Surrogate-model predictions

## cubic HfN(100) with a hexagonal Tc(101̄1) overlayer
surrogate r2SCAN+rVV10 results
W_sep: 3.6 J/m²